Formula, Space group, System, Functional, Remark, (0/+1) CTL above the VBM [eV]
monoclinic bismuth telluride, C2/m, Li interstitial defect (Li(i)), ML-DFT-HSE06, further charges may be stable, 0.6
rhombohedral SnAs2S6, R3, As vacancy (VAs), ML-r²SCAN with HSE06 band edges, further charges may be stable, 1.2
orthorhombic Co2CaO4, Pnma, Li interstitial defect (Li(i)), ML-DFT-HSE06, further charges may be stable, 2.8
orthorhombic Ga3YO6, Pnnm, Nb substitutional on Ga (NbGa), ML-DFT-HSE06, further charges may be stable, 4.1